Machine-learning estimates, not calculations

[surrogate HSE06] α-quartz SiO2, single Ca atom replacing Si and a single K interstitial on neighbouring sites: binding energy of the 0 complex = 1.93 eV
[ML-estimated HSE06] wurtzite GaN in P63mc, copper atom at an interstitial site beside arsenic at a gallium site: binding energy (positive if they attract) (Fermi level at the valence band's top) = -1.47 eV
[ML-HSE06] β-Ga2O3, interstitial Na atom paired with the Mn_Ga substitutional defect at nearest-neighbour distance: fixed-charge binding energy (q = +2) = -0.3 eV
[estimated HSE06] zinc-blende GaAs, P on As's site next to a vacancy of As: binding energy (positive if they attract) (Fermi level at mid-gap) = 0.14 eV
[ML-estimated HSE06] zinc-blende GaP, complex of one O atom in place of a host P atom and one Sn atom in place of a host Ga atom at nearest-neighbour separation: binding energy (positive if they attract) (Fermi level at the conduction band's bottom) = 1.34 eV
[surrogate HSE06] diamond-cubic Ge, Be on Ge's site next to Ga on Ge's site: association energy for Be_Ge(-2) + Ga_Ge(-1) + h⁺ → Be_Ge–Ga_Ge(-2) = -0.43 eV
[estimated HSE06] Hf0.5Zr0.5O2 in hafnia's polar orthorhombic form, with Hf and Zr in alternate (001) planes, complex of nitrogen replacing an oxygen atom and a potassium interstitial: binding energy (positive if they attract) (N_O(-1) + K_i(-1) → N_O–K_i(-2)) = 0.12 eV
[estimated DFT-HSE06] silicon, interstitial vanadium atom complexed with an As substitutional: binding energy of the complex (positive means attraction) for neutral defects = 0.49 eV
[ML-estimated HSE06] rutile GeO2, S_O-Se_O pair: fixed-charge binding energy (q = 0) = 0.2 eV
[ML-HSE06] HfO2 in Pca21, nearest-neighbour pair of Al occupying one Hf site and In at a site normally held by Hf: binding energy associated with Al_Hf(0) + In_Hf(0) → Al_Hf–In_Hf(0) = 1.24 eV
[ML-predicted HSE06] cubic Y2O3, nearest-neighbour configuration of Be on the Y sublattice and F on the O sublattice: pair binding energy at total charge +1 = 0.65 eV
[surrogate HSE06] c-In2O3, complex of molybdenum at an indium site and interstitial hydrogen: binding energy, neutral complex from neutral partners = -0.28 eV
[ML-HSE06] orthorhombic Si2N2O, I_N-Y_Si complex: binding energy at E_F = the valence band's top = 1.03 eV
[ML-estimated HSE06] α-Al2O3, nearest-neighbour configuration of Zr on the Al sublattice and interstitial Fe: defect-pair binding energy for Zr_Al(+1) + Fe_i(0) → Zr_Al–Fe_i(+1) = 0.83 eV
[estimated HSE06] β-Si3N4 in P63/m, nearest-neighbour pair of the N_Si substitutional defect and one Zn atom in place of a host Si atom: association energy for N_Si(+1) + Zn_Si(-1) → N_Si–Zn_Si(0) = 1.73 eV
[surrogate HSE06] 4H-SiC in P63mc, nearest-neighbor pair of substitutional Zn on the C sublattice and Sc on the Si site: pair binding energy at total charge 0 = 1.21 eV
[ML-estimated HSE06] monoclinic ZrO2 in P21/c, Al on Zr's site next to Re on Zr's site: charge-conserving binding energy for Al_Zr(-1) + Re_Zr(-1) → Al_Zr–Re_Zr(-2) = -0.02 eV
[estimated HSE06] InGaZnO4 in P2/m, nearest-neighbour pair of Ta on the Ga sublattice and one Ta atom in place of a host Ga atom, an ordered alloy: equilibrium binding energy at the valence band's top = -0.92 eV
[ML-HSE06] wurtzite AlN, W at an Al site paired with a N atom at an interstitial site: binding energy of the -2 complex = 2.3 eV
[ML-predicted HSE06] rhombohedral LaAlO3, Sn substituting for Al adjacent to an interstitial Na atom: pair binding energy at total charge +2 = -0.08 eV
[estimated HSE06] rutile SnO2, Ca substituting for Sn paired with a Li_Sn substitution: fixed-charge binding energy for Ca_Sn(0) + Li_Sn(+1) → Ca_Sn–Li_Sn(+1) = 2.21 eV
[ML-estimated HSE06] hafnon, HfSiO4, C_Si-Re_Hf complex: charge-conserving binding energy for C_Si(0) + Re_Hf(-1) → C_Si–Re_Hf(-1) = 0.48 eV
[ML-HSE06] zinc-blende InP in F-43m, Ba on In's site next to interstitial N: binding energy (positive if they attract) (Ba_In(+1) + N_i(+1) → Ba_In–N_i(+2)) = 0.45 eV
[surrogate HSE06] h-BN, Fe atom at an interstitial site beside Sr on the B site: pair binding energy at total charge +1 = 2.72 eV
[ML-HSE06] rock-salt MgO, substitutional zirconium on the magnesium sublattice beside carbon in place of one oxygen atom: binding energy (positive if they attract) (between neutral defects) = 5.67 eV
[ML-predicted HSE06] sphalerite ZnSe, 1NN complex of an extra Li atom between lattice sites with one Ni atom in an interstitial position: binding energy for Li_i(+1) + Ni_i(0) → Li_i–Ni_i(+1) = 0.13 eV
[ML-predicted HSE06] diamond, N_C-Na_i pair: charge-conserving binding energy for N_C(0) + Na_i(+1) → N_C–Na_i(+1) = 0.83 eV
[surrogate HSE06] SiGe, ordered as zinc blende (the real alloy is random), nearest-neighbor pair of a P_Ge substitution and substitutional O on the Si sublattice: binding energy (positive if they attract) (Fermi level at the valence band's top) = 0.34 eV